Predictions of a model fitted to DFT for materials that may not exist

SrIn2Sn3 [C2/c, #15] by ML-r2SCAN => plasma frequency 4.49 eV
SrYAuTe2S [Cmcm, #63], temperature: 300 by ML-r2SCAN => mean lattice thermal conductivity with one isotope of each element at 300 K by the Boltzmann equation in r2SCAN 1.00 W/(m K)
Ba5Ga2Sn (211) [I4/mcm, #140] by an ML model of the study of adsorption in HSE06+D4 (starting from r2SCAN's structures) => adsorption energy of OH by HSE06+D4 -2.27 eV
Yb6Ce21Ga28Cl20 [I4/mcm, #140] by ML-r2SCAN => estimated band gap 0.00 eV